Neither calculated nor measured, every value below is a machine-learned model's estimate of what the named method would find. Some random noise has been added.

For a system consisting of Si occupying one O site and Te on the O sublattice on neighbouring sites in monoclinic ZrO2, the estimated HSE06 defect binding energy (pair and separate parts all uncharged, positive means bound) is about 0.9 eV.
Estimated minimum segregation energy (interface minus semiconductor interior, at the most favourable site) for an interstitial Zr atom at the interface of Ge(111) with an overlayer of Ca5Si3 (remark: an idealized interface) (estimated r2SCAN): -1.33 eV.
The estimated HSE06 value of the binding energy (drop in energy from two distant neutral defects to one neutral pair) for the Pd-on-Ge substitution immediately neighbouring Sb substituting for O in quartz-type GeO2 is about 4.7 eV.
For a system consisting of the 1NN complex of the F-on-O substitution with Zr at a site normally held by Al in α-Al2O3, the estimated HSE06 pairing energy (isolated neutral defects minus neutral pair, positive if bound) is 0.8 eV.
The estimated r2SCAN+rVV10 number for the interfacial work of separation of the Cu(001)-on-RuO2(100) (rutile structure) interface carrying 8.4 F atoms per square nanometre (remark: this method has passed no lab check, and failed one on pairs that react) is 1.9 J/m2.
In the case of the Nb interstitial directly beside a single Nb atom replacing Ge in SiGe, ordered as zinc blende (the real alloy is random), the pair binding energy (neutral charge states, negative if unbound) from estimated HSE06 is 1.6 eV.
At the estimated r2SCAN level, the segregation energy per atom (most stable interface position minus a position inside the semiconductor) for S occupying one Si site at the plane of contact between CoSi2 and Si(111) (remark: an idealized interface) is -1.63 eV.
